KZnAs(0001) slab [No. 187] by ML-r²SCAN -> ionisation energy 1.22 eV
InS [P42/ncm], (001) surface by ML-r²SCAN+rVV10 -> ionisation energy 5.88 eV
KSrAsTe$_3$(100) slab [No. 14] by ML-r²SCAN+rVV10 -> ionisation energy 4.23 eV
NaIn$_2$Ge$_3$H$_3$N$_6$(0001) slab [No. 164] by ML-r²SCAN -> ionisation energy 3.32 eV
Y2As2O7 [P21/c], (010) surface by ML-r²SCAN -> ionisation energy 6.76 eV
SeSn2O6 [P-31m], (10-12) surface by ML-r²SCAN+U+rVV10 -> ionisation energy 6.95 eV
SbO(PO$_4$) [No. 70], (001) surface by ML-r²SCAN -> ionisation energy 8.22 eV
K3IrCl6 [#14], (20-1) surface plane by ML-r²SCAN+rVV10 -> ionisation energy 5.07 eV
K$_2$NpNdP$_4$(111) slab [No. 10] by ML-r²SCAN+rVV10 (remark: 4f levels left out) -> ionisation energy 3.44 eV
Nd$_2$CaPtS$_6$(011) slab [No. 14] by ML-r²SCAN (remark: 4f levels left out) -> ionisation energy 4.76 eV
Mg$_3$PON$_3$(301) slab [No. 97] by ML-r²SCAN+rVV10 -> ionisation energy 4.20 eV
In$_6$W$_2$O$_9$(2-1-12) slab [No. 162] by ML-r²SCAN -> ionisation energy 4.67 eV
indium sulfide bromide (InSBr) [No. 14], (100) surface by ML-r²SCAN -> ionisation energy 7.28 eV
RbBeP(11-24) slab [No. 194] by ML-r²SCAN -> ionisation energy 3.16 eV
InGa4As5 [Imm2], (010) surface by ML-r²SCAN -> ionisation energy 5.13 eV
lanthanum(III) oxide (La$_2$O$_3$) [No. 15], (10-1) surface by ML-r²SCAN+rVV10 -> ionisation energy 4.98 eV
MgSn$_2$Te$_3$(001) slab [No. 62] by ML-r²SCAN -> ionisation energy 4.84 eV
Be2InPS2 [P63mc], (10-10) surface by ML-r²SCAN -> ionisation energy 5.68 eV
copper(I) perrhenate (CuReO$_4$) [No. 63], (010) surface by ML-r²SCAN+U+rVV10 -> ionisation energy 6.24 eV
P3BiO6 [Ia-3], (111) surface by ML-r²SCAN -> ionisation energy 5.94 eV
molybdic oxide (MoO$_3$) [No. 21], (101) surface by ML-r²SCAN+U -> ionisation energy 8.37 eV
HgAuTeF(101) slab [No. 11] by ML-r²SCAN -> ionisation energy 5.78 eV
CaGe$_2$Se$_5$(001) slab [No. 64] by ML-r²SCAN -> ionisation energy 6.02 eV
Rb2TlVO4 [Pmn21], (110) surface by ML-r²SCAN -> ionisation energy 4.48 eV